Si3N4 (10-10) (P31c) on top of BaSnF6 (11-20) (R-3) was studied in ML-r2SCAN+rVV10 with HSE06 band edges, where its VBO (Si3N4 relative to BaSnF6) equals 4.71 eV.
Within ML-r2SCAN+rVV10 with HSE06 band edges, CuGaSe2 (101) (I-42d) on top of CsICl2 (12-32) (R-3m) is found to have a VBO (CuGaSe2 relative to CsICl2) of 1.51 eV.
SnO2 (110) (P4_2/mnm) on top of Sr2Ta2O7 (010) (Cmcm), fit 2 was studied in ML-r2SCAN+rVV10 with HSE06 band edges, where its VBO (SnO2 relative to Sr2Ta2O7) equals -1.52 eV.
R-3m RbNdSe2(10-14) on Cmcm Al2TiO5(010) was studied in ML-r2SCAN+rVV10 with HSE06 band edges (remark: 4f levels left out), where its VBO (RbNdSe2 relative to Al2TiO5) equals 3.15 eV.
F-43m GaAs(110) on P63/mmc LiO(0001) was studied in ML-r2SCAN+rVV10 with HSE06 band edges, where its VBO (GaAs relative to LiO) equals -0.02 eV.
Within ML-r2SCAN+rVV10 with HSE06 band edges, SrN2O6 (100) (Pa-3) on top of Si (110) (Fd-3m), fit 2 is found to have a VBO (SrN2O6 relative to Si) of -4.63 eV.
Within ML-r2SCAN+rVV10 with HSE06 band edges, BeO (11-20) (P6_3mc) on top of ZnGeP2 (110) (I-42d) is found to have a VBO (BeO relative to ZnGeP2) of -3.57 eV.
Within ML-r2SCAN+rVV10 with HSE06 band edges, Pna21 CdP2(100) on F-43m SiGe(110), fit 2 is found to have a VBO (CdP2 relative to SiGe) of -0.93 eV.
C2/c ZrMo2O8(001) on Pm-3m CsCl(110) was studied in ML-r2SCAN+rVV10 with HSE06 band edges, where its VBO (ZrMo2O8 relative to CsCl) equals -1.20 eV.
Ag2SiS3 (10-1) (P2_1/c) on top of NaCl (100) (Fm-3m) was studied in ML-r2SCAN+rVV10 with HSE06 band edges, where its VBO (Ag2SiS3 relative to NaCl) equals 2.01 eV.
Within ML-r2SCAN+rVV10 with HSE06 band edges, Xe (100) (Fm-3m) on top of BaGeF6 (10-10) (R-3m) is found to have a VBO (Xe relative to BaGeF6) of 2.69 eV.
Within ML-r2SCAN+rVV10 with HSE06 band edges, ZnGa2O4 (111) (Fd-3m) on top of Al2O3 (0001) (R-3c) is found to have a VBO (ZnGa2O4 relative to Al2O3) of 0.33 eV.
HfO2 (001) (P4_2/nmc) on top of AlNbO4 (001) (C2/m) was studied in ML-r2SCAN+rVV10 with HSE06 band edges, where its VBO (HfO2 relative to AlNbO4) equals -0.23 eV.
Within ML-r2SCAN+rVV10 with HSE06 band edges, NbFeSb (110) (F-43m) on top of Lu2O3 (110) (Ia-3) is found to have a VBO (NbFeSb relative to Lu2O3) of 3.11 eV.
P42/mnm ZnF2(100) on I41/amd BaCu2O2(112) was studied in ML-r2SCAN+rVV10 with HSE06 band edges, where its VBO (ZnF2 relative to BaCu2O2) equals -3.92 eV.
Fm-3m SrCl2(110) on R-3m Th3N4(0001) was studied in ML-r2SCAN+rVV10 with HSE06 band edges, where its VBO (SrCl2 relative to Th3N4) equals -3.18 eV.
Fm-3m BaF2(111) on Fd-3m C(100) was studied in ML-r2SCAN+rVV10 with HSE06 band edges, where its VBO (BaF2 relative to C) equals -3.16 eV.
Within ML-r2SCAN+rVV10 with HSE06 band edges, Fd-3m ZnGa2O4(111) on P3121 AlAsO4(0001) is found to have a VBO (ZnGa2O4 relative to AlAsO4) of 1.33 eV.
ZnF2 (110) (P4_2/mnm) on top of V2O5 (001) (P2_1/m) was studied in ML-r2SCAN+rVV10 with HSE06 band edges, where its VBO (ZnF2 relative to V2O5) equals -0.10 eV.
Ba3V2O8 (0001) (R-3m) on top of SrCu2O2 (100) (I4_1/amd) was studied in ML-r2SCAN+rVV10 with HSE06 band edges, where its VBO (Ba3V2O8 relative to SrCu2O2) equals -2.52 eV.
AlP (111)A (F-43m) on top of BN (0001) (P6_3/mmc) was studied in ML-r2SCAN+rVV10 with HSE06 band edges, where its VBO (AlP relative to BN) equals 1.93 eV.
AlF3 (01-12) (R-3c) on top of GeAsSe (001) (Pnna) was studied in ML-r2SCAN+rVV10 with HSE06 band edges, where its VBO (AlF3 relative to GeAsSe) equals -6.62 eV.
SrF2 (111) (Fm-3m) on top of SnO2 (100) (P4_2/mnm) was studied in ML-r2SCAN+rVV10 with HSE06 band edges, where its VBO (SrF2 relative to SnO2) equals -1.90 eV.
Within ML-r2SCAN+rVV10 with HSE06 band edges, F-43m GaP(110) on R-3c Al2O3(01-12) is found to have a VBO (GaP relative to Al2O3) of 3.52 eV.